Crystal	Symmetry	Functional	Bulk modulus B [GPa]
NaLiSb2Se4	R-3m	ML-r²SCAN	38.9
K2La2PaS6	C2/m	ML-r²SCAN+rVV10	34.5